Estimated by a model fitted to DFT

{"formula": "rhodium(111) deposited on cubic gallium nitride (110)", "xc": "ML-estimated r2SCAN+rVV10", "remark": "this method failed a lab check: work of separation", "work of separation [J/m²]": 2.5}
{"formula": "Gd3BiO3(100) deposited on thallium bromide (100)", "xc": "ML-estimated r2SCAN+rVV10", "work of separation [J/m²]": 0.43}
{"formula": "lithium telluride (110) deposited on La2TiO5(001)", "xc": "ML-estimated r2SCAN+rVV10", "work of separation [J/m²]": 0.85}
{"formula": "strontium(001)/hafnium germanate (001) (scheelite structure) stack", "xc": "ML-estimated r2SCAN+rVV10", "remark": "this method failed a lab check: a work of adhesion's change between two substrates", "work of separation [J/m²]": 2.23}
{"formula": "P-6m2 WN(0001) on Cmcm YGe3(001)", "xc": "ML-estimated r2SCAN+rVV10", "work of separation [J/m²]": 3.92}
{"formula": "dititanium nitride (111) deposited on calcium hydride iodide (001)", "xc": "ML-estimated r2SCAN+rVV10", "remark": "this method failed a lab check: work of separation", "work of separation [J/m²]": 0.46}
{"formula": "trinickel phosphide (110) deposited on CsS(101)", "xc": "ML-estimated r2SCAN+rVV10", "remark": "this method failed a lab check: work of separation", "work of separation [J/m²]": 0.8}
{"formula": "SiC2N4(100) deposited on strontium telluride (100)", "xc": "ML-estimated r2SCAN+rVV10", "work of separation [J/m²]": 0.77}
{"formula": "P63/mmc Ho(10-11) on Pnma TiSi(001)", "xc": "ML-estimated r2SCAN+rVV10", "work of separation [J/m²]": 2.94}
{"formula": "silver gallium sulfide (110) deposited on KErS2(10-11)", "xc": "ML-estimated r2SCAN+rVV10", "work of separation [J/m²]": 0.5}
{"formula": "Pd2B(101) deposited on iridium(110)", "xc": "ML-estimated r2SCAN+rVV10", "work of separation [J/m²]": 4.6}
{"formula": "SrCaSn(100) deposited on rubidium tetrafluoroaluminate (100)", "xc": "ML-estimated r2SCAN+rVV10", "work of separation [J/m²]": 0.52}
{"formula": "indium monosulfide (010) deposited on beryllium oxide (10-10)", "xc": "ML-estimated r2SCAN+rVV10", "work of separation [J/m²]": 0.9}
{"formula": "copper dialuminide (101) deposited on platinum(100)", "xc": "ML-estimated r2SCAN+rVV10", "work of separation [J/m²]": 4.9}
{"formula": "P63/mmc Nb2GaC(0001) on P42/nmc ZrO2(101)", "xc": "ML-estimated r2SCAN+rVV10", "remark": "this method failed a lab check: work of separation", "work of separation [J/m²]": 2.17}
{"formula": "V3B4(110) deposited on cubic niobium nitride (100)", "xc": "ML-estimated r2SCAN+rVV10", "work of separation [J/m²]": 3.89}
{"formula": "NbRh3(100) deposited on copper indium sulfide (110)", "xc": "ML-estimated r2SCAN+rVV10", "remark": "this method failed a lab check: work of separation", "work of separation [J/m²]": 2.41}
{"formula": "α-W(110) deposited on SrN2O6(110)", "xc": "ML-estimated r2SCAN+rVV10", "remark": "this method failed a lab check: work of separation", "work of separation [J/m²]": 2.23}
{"formula": "BaMoO3(111) deposited on Pt3Si(11-1)", "xc": "ML-estimated r2SCAN+rVV10", "work of separation [J/m²]": 3.78}
{"formula": "Fm-3m Pt(111) on P63/mmc MoTe2(0001)", "xc": "ML-estimated r2SCAN+rVV10", "remark": "this method failed a lab check: work of separation", "work of separation [J/m²]": 1.25}
{"formula": "iron(110) deposited on trimolybdenum silicide (110)", "xc": "ML-estimated r2SCAN+rVV10", "work of separation [J/m²]": 4.78}
{"formula": "tin disulfide (0001) deposited on Rb2HgO2(101)", "xc": "ML-estimated r2SCAN+rVV10", "work of separation [J/m²]": 0.21}
{"formula": "I41/amd Zr9S2(001) on I4/mmm TaNi2(001)", "xc": "ML-estimated r2SCAN+rVV10", "work of separation [J/m²]": 4.42}
{"formula": "silver zinc tin sulfide (103) deposited on Sr2Sn(100)", "xc": "ML-estimated r2SCAN+rVV10", "work of separation [J/m²]": 1.92}
{"formula": "tetragonal yttrium disilicide (001) deposited on copper cadmium germanium selenide (001)", "xc": "ML-estimated r2SCAN+rVV10", "remark": "this method failed a lab check: work of separation", "work of separation [J/m²]": 1.23}
{"formula": "Im-3m Li(111) on R-3m LiPb(11-20)", "xc": "ML-estimated r2SCAN+rVV10", "work of separation [J/m²]": 1.12}
{"formula": "ilmenite-type calcium stannate (01-12) deposited on indium vanadate (011)", "xc": "ML-estimated r2SCAN+rVV10", "work of separation [J/m²]": 1.31}
{"formula": "R-3m TlBiS2(0001) on I-42d CuInSe2(110)", "xc": "ML-estimated r2SCAN+rVV10", "work of separation [J/m²]": 0.23}
{"formula": "LaPd3(110) deposited on Zr5Te6(11-20)", "xc": "ML-estimated r2SCAN+rVV10", "work of separation [J/m²]": 2.43}
{"formula": "FeNi3(111) deposited on BaMg2P2(0001)", "xc": "ML-estimated r2SCAN+rVV10", "remark": "this method failed a lab check: work of separation", "work of separation [J/m²]": 1.88}
{"formula": "Pnma Ru2Si(001) on P-3m1 SrZn2P2(10-11)", "xc": "ML-estimated r2SCAN+rVV10", "remark": "this method failed a lab check: work of separation", "work of separation [J/m²]": 1.61}
{"formula": "titanium monosilicide (210) deposited on molybdenum(110)", "xc": "ML-estimated r2SCAN+rVV10", "work of separation [J/m²]": 4.03}